Machine-learning estimates for materials that may not exist (not first-principles results):

According to ML-r2SCAN+rVV10, Ta2PtSe7 (P4/nbm) has a states at Fermi level with spin-orbit coupling of 0.127 per eV per atom.
According to ML-DFT (r2SCAN), Fe2NiPd8Pt (R3m, #160) has a states at Fermi level with spin-orbit coupling of 0.74 per eV per atom.
At the ML-r2SCAN+rVV10 level, Y6Ge3SeS2 (C2/m, #12) shows a states at Fermi level with spin-orbit coupling of 0.152 per eV per atom.
At the ML-DFT (r2SCAN) level, ZrRuRh2 (P4/mmm) shows a states at Fermi level with spin-orbit coupling of 0.98 per eV per atom.
At the ML-DFT (r2SCAN) level, Y4InSC2 (P-6m2, #187) shows a states at Fermi level with spin-orbit coupling of 0.284 per eV per atom.
At the ML-DFT (r2SCAN) level, ScHf4B4 (I4/m, #87) shows a states at Fermi level with spin-orbit coupling of 0.532 per eV per atom.
At the ML-DFT (r2SCAN) level, Mg3Ni4Sn4 (Immm, #71) shows a states at Fermi level with spin-orbit coupling of 0.449 per eV per atom.
At the ML-DFT (r2SCAN) level, SrSnGe (Cmcm, #63) shows a states at Fermi level with spin-orbit coupling of 0.377 per eV per atom.
According to ML-DFT (r2SCAN), CaTl (Cmcm) has a states at Fermi level with spin-orbit coupling of 0.511 per eV per atom.
According to ML-DFT (r2SCAN), Ho3Pt7Ge4 (C2/m, #12) has a states at Fermi level with spin-orbit coupling of 0.420 per eV per atom.
At the ML-DFT (r2SCAN) level, LaMg3Rh2 (Immm, #71) shows a states at Fermi level with spin-orbit coupling of 0.381 per eV per atom.
At the ML-DFT (r2SCAN) level, Ca4IrPt (C2/c, #15) shows a states at Fermi level with spin-orbit coupling of 0.428 per eV per atom.